Estimates from a network trained on simulations for real and hypothetical materials (not calculations)

ML-r2SCAN meta-GGA run on AlGe3KO8 (Cm) finished: valence-band hole effective mass = 4.5 m_0
ML-r2SCAN meta-GGA run on amorphous Y49Hf26Al25 oxide (remark: a learned potential made the glass) finished: static relative permittivity = 16.7